Calculated results with some random noise added

Compound & Symmetry & System & Functional & Remark & Result \\
\hline
monoclinic hafnium oxide & - & C$_{O}$-Ca$_{Hf}$ & approximate HSE06 & the host may rearrange around C_O–Ca_Hf(+4) & transition level above valence band (+4/+2) 2.67 eV \\
4H-SiC & P63mc & Ge on Si's site next to interstitial O & approximate HSE06 & - & transition level above valence band (+1/0) 0.67 eV \\
zinc-blende GaAs & F-43m & As on Ga's site next to C on As's site & approximate HSE06 & - & transition level above valence band (0/-1) 1.04 eV \\
gallium nitride & - & B$_{Ga}$-V$_{N}$ & approximate HSE06 & - & transition level above valence band (+3/+1) 0.31 eV \\